# A fitted model's guesses for materials that may not exist

ML-r2SCAN meta-GGA gives NaPtF5 [R-3m] a hole mass of 6.0 m_e.
ML-r2SCAN meta-GGA predicts that LiScZrS4 [Imma] has a hole mass of 0.86 m_e.
ML-HSE06 + SOC predicts that ZrSrN2 [P4/nmm, no. 129] has a hole mass of 0.70 m_e.
ML-r2SCAN meta-GGA predicts that RhAgF4 [C2/c, no. 15] has a hole mass of 4.6 m_e.
ML-r2SCAN+rVV10 predicts that RaAgSb [P63/mmc] has a hole mass of 0.185 m_e.
ML-r2SCAN+U predicts that BiCd7Cr15Hf7O45 [Pnnm, no. 58] has a hole mass of 10.0 m_e.
ML-r2SCAN+rVV10 predicts that Mo4HgS8 [Cmc2_1, no. 36] has a hole mass of 1.57 m_e.
ML-r2SCAN+rVV10 predicts that Cu2Zn3Tl2GeTe5S2 [Fmm2, no. 42] has a hole mass of 0.48 m_e.
ML-HSE06 with spin-orbit coupling where it matters, averaged at 300 K, over all directions predicts that Cs3BiTe3 [C2/c] (carriers: both) has a mean hole mass in HSE06 of 3.9 mₑ.
ML-r2SCAN meta-GGA predicts that CuAl3Rb3Fr2IO12 [C2, no. 5] has a hole mass of 13.2 m_e.
ML-r2SCAN+rVV10 gives AlGaAsP [I2_12_12_1, no. 24] a hole mass of 0.48 m_e.
ML-r2SCAN meta-GGA predicts that Be2HgAs2 [P-3m1, no. 164] has a hole mass of 0.303 m_e.
ML-r2SCAN meta-GGA gives CrAlMgTe4 [Imma, no. 74] a hole mass of 0.59 m_e.
ML-r2SCAN meta-GGA gives Ag2ZrLa2O6 [C222_1, no. 20] a hole mass of 2.32 m_e.
ML-r2SCAN+rVV10 predicts that C18H42B20 [P-1, no. 2] has a hole mass of 13.5 m_e.
ML-HSE06 with spin-orbit coupling where it matters, averaged at 300 K, over all directions predicts that HfCsO2F [P4/mmm, no. 123] has a mean hole mass in HSE06 of 1.24 mₑ.
ML-r2SCAN meta-GGA gives Tm2NaKSe4O12 [P-1, no. 2] a hole mass of 4.5 m_e.
ML-r2SCAN meta-GGA predicts that In2EuSr4SbO11 [C2, no. 5] has a hole mass of 4.1 m_e.
ML-r2SCAN meta-GGA gives MgLi2SrC2O8 [Pc, no. 7] a hole mass of 9.5 m_e.
ML-r2SCAN+rVV10 gives LiNH3At [P2_1, no. 4] a hole mass of 1.64 m_e.
ML-r2SCAN+U+rVV10 predicts that Sn12H24Ba2Cl2N4NiO18 [P-1] has a hole mass of 3.7 m_e.
ML-r2SCAN+rVV10 gives UPb2Cl8 [C2/m, no. 12] a hole mass of 13.8 m_e.
ML-r2SCAN+U gives GaMn2O5 [Pbam, no. 55] a hole mass of 4.4 m_e.
ML-r2SCAN+U predicts that MnBa2S3O12 [Pbcn, no. 60] has a hole mass of 18.3 m_e.